Surrogate-model predictions (not first-principles results):

* BaZr0.5Sn0.5O3–LaScO3 heterointerface grown on NaTaO3(001): an ML model of a dielectric-dependent hybrid + spin-orbit coupling (remark: this method failed a lab check) electron barrier from BaZr0.5Sn0.5O3 into LaScO3 0.05 eV
* Ba0.5Pb0.5SnO3–K0.5Ag0.5TaO3 heterointerface grown on PbSnO3(001): an ML model of a dielectric-dependent hybrid + spin-orbit coupling (remark: this method failed a lab check) electron barrier from Ba0.5Pb0.5SnO3 into K0.5Ag0.5TaO3 0.54 eV
* BaZr0.25Ge0.75O3–LaAl0.75Lu0.25O3 heterointerface grown on SrGeO3(001): an ML model of a dielectric-dependent hybrid + spin-orbit coupling (remark: this method failed a lab check) electron barrier from BaZr0.25Ge0.75O3 into LaAl0.75Lu0.25O3 2.24 eV
* β-Al1.5In0.25Ga0.25O3–β-AlIn0.5Ga0.5O3 heterointerface grown on β-Ga2O3(−201): an ML model of a dielectric-dependent hybrid + spin-orbit coupling (remark: this method failed a lab check) electron barrier from β-Al1.5In0.25Ga0.25O3 into β-AlIn0.5Ga0.5O3 -0.71 eV
* Ba0.5Ca0.5HfO3–BiAlO3 heterointerface grown on BiGa0.75In0.25O3(001): an ML model of a dielectric-dependent hybrid + spin-orbit coupling (remark: this method failed a lab check) electron barrier from Ba0.5Ca0.5HfO3 into BiAlO3 -2.13 eV
* K0.5Ag0.5NbO3/NaTaO3 on CaZrO3(001): an ML model of a dielectric-dependent hybrid + spin-orbit coupling (remark: this method failed a lab check) electron barrier from K0.5Ag0.5NbO3 into NaTaO3 0.90 eV
* LaAl0.5In0.5O3/NaTaO3 on SrTiO3(001): an ML model of a dielectric-dependent hybrid + spin-orbit coupling (remark: this method failed a lab check) electron barrier from LaAl0.5In0.5O3 into NaTaO3 -2.27 eV
* β-Al0.25In0.25Ga1.5O3–β-(Al0.25Ga0.75)2O3 heterointerface grown on β-Al0.75Ga1.25O3(001): an ML model of a dielectric-dependent hybrid + spin-orbit coupling (remark: this method failed a lab check) electron barrier from β-Al0.25In0.25Ga1.5O3 into β-Al0.5Ga1.5O3 0.45 eV
* β-Al0.25Ga1.75O3/β-Ga2O3 on β-Al0.25In0.5Ga1.25O3(010): an ML model of a dielectric-dependent hybrid + spin-orbit coupling (remark: this method failed a lab check) electron barrier from β-Al0.25Ga1.75O3 into β-Ga2O3 -0.21 eV
* PbHfO3–CaHfO3 heterointerface grown on LaInO3(001): an ML model of a dielectric-dependent hybrid + spin-orbit coupling (remark: this method failed a lab check) electron barrier from PbHfO3 into CaHfO3 2.01 eV
* Y0.5Bi0.5ScO3/Sr0.5Ca0.5Zr0.5Ti0.5O3 on GdScO3(001): an ML model of a dielectric-dependent hybrid + spin-orbit coupling (remark: this method failed a lab check) electron barrier from Y0.5Bi0.5ScO3 into Sr0.5Ca0.5Zr0.5Ti0.5O3 -0.77 eV
* Ba0.5Pb0.5Hf0.75Ti0.25O3–Sr0.5Ca0.5Zr0.5Hf0.5O3 heterointerface grown on NdScO3(001): an ML model of a dielectric-dependent hybrid + spin-orbit coupling (remark: this method failed a lab check) electron barrier from Ba0.5Pb0.5Hf0.75Ti0.25O3 into Sr0.5Ca0.5Zr0.5Hf0.5O3 1.51 eV
* Ba0.5Pb0.5Zr0.5Sn0.5O3–Sr0.5Pb0.5HfO3 heterointerface grown on PbHfO3(001): an ML model of a dielectric-dependent hybrid + spin-orbit coupling (remark: this method failed a lab check) electron barrier from Ba0.5Pb0.5Zr0.5Sn0.5O3 into Sr0.5Pb0.5HfO3 0.29 eV
* SrHfO3–Ba0.5Ca0.5SnO3 heterointerface grown on SrTiO3(001): an ML model of a dielectric-dependent hybrid + spin-orbit coupling (remark: this method failed a lab check) electron barrier from SrHfO3 into Ba0.5Ca0.5SnO3 -2.31 eV
* KTa0.5Sb0.5O3–SrSn0.25Ti0.75O3 heterointerface grown on LaScO3(001): an ML model of a dielectric-dependent hybrid + spin-orbit coupling (remark: this method failed a lab check) electron barrier from KTa0.5Sb0.5O3 into SrSn0.25Ti0.75O3 -0.54 eV
* BiScO3/YGaO3 on PrScO3(001): an ML model of a dielectric-dependent hybrid + spin-orbit coupling (remark: this method failed a lab check) electron barrier from BiScO3 into YGaO3 1.13 eV